Machine-learning estimates, not calculations

crystal & functional & remark & work of separation [J/m²] \\
\hline
NdCd (111) with an α-W (100) overlayer & ML-estimated r2SCAN+rVV10 & - & 3.4 \\
GeS (100) with a TbMg (111) overlayer & ML-estimated r2SCAN+rVV10 & this method failed a lab check: work of separation & 2.5 \\
MgPdF6 (01-12) with an ilmenite-type CaSnO3 (01-12) overlayer & ML-estimated r2SCAN+rVV10 & - & 0.7 \\
R-3m RbTbSe2(10-11) on P42/mnm Bi2MgO6(110) & ML-estimated r2SCAN+rVV10 & - & 1 \\